Rough figures, taken from calculations and perturbed at random.

According to approximate r2SCAN+rVV10 with HSE06 band edges, the valence offset (film less substrate) for a film of tetragonal Cu2ZnGeS4(001) on orthorhombic GeAsSe(001) equals 1.62 eV.
Evaluating the segregation energy from the bulk for a-Ti0.62(Si,Ge)0.38/Si0.5Ge0.5 contact sample 3 with Sn incorporated on Ge site 3 (layer 1, neighbouring atoms: 3 Ti, 1 Ge, 2 Si) with approximate HSE06 + SOC gives about 0.1 eV.
When Ga on Mg's site next to Ga on Mg's site in MgO (Fm-3m) is treated with approximate HSE06, the transition level below conduction band (0/-2) is about 0.5 eV.
Density functional theory with approximate r2SCAN puts the segregation energy (from the interior of Si0.75Ge0.25) for Mg incorporated on Ge or Si sites at the boundary between the Si0.75Ge0.25 layer and the underlying Si(001) (0.84 × 10¹⁴ atoms per square centimeter) (remark: the alloy is an ordered stand-in) at about 0.09 eV.
Using approximate r2SCAN, we find that the energy relative to the main interface site (in place of As, in the interior of GaAs) for Bi replacing As at the interface between Al0.5Ga0.5As and the GaAs(001) substrate (1.56 × 10¹⁴ atoms per square centimeter) is -0.06 eV.
The hole barrier from the lower sheet into the upper obtained with approximate r2SCAN+rVV10 with HSE06 band edges for the PdS2/PtS2 vdW heterojunction (remark: this method failed a lab check: barrier for holes) is about -0.5 eV.
The approximate HSE06 result for the binding energy (positive if they attract) (between neutral defects) of a complex of S substituting for O and Ca substituting for Hf (S_O–Ca_Hf) in baddeleyite-type HfO2 (remark: the host may rearrange around Ca_Hf(0)) is about 2.8 eV.
For Al-vacancy-assisted migration of Al-site Mg in wurtzite AlN (net charge -4) (remark: The guest and the vacancy have formal charges of one sign, so they may repel, and be kept together only by the definition), the top of the highest hop in which the guest moves at the approximate r2SCAN level of theory is 1.3 eV.
Applied to a complex of a Sc vacancy and Si substituting for Sc (V_Sc–Si_Sc) in cubic O3Sc2 (remark: the host may rearrange around Si_Sc–v_Sc(+3); the host may rearrange around Si_Sc–v_Sc(+2)), approximate PBE0 gives the transition level above valence band (+3/+2) as 0.97 eV.
Modelling the ZrS2/WSe2 vdW heterojunction with approximate r2SCAN+rVV10 with HSE06 band edges, one finds that the electron barrier from the lower sheet into the upper is about -1.76 eV.
Within approximate r2SCAN+rVV10 with HSE06 band edges, the conduction offset (film less substrate) for a film of tetragonal Rb2HgO2(001) on cubic BAs(110) comes to 1.76 eV.
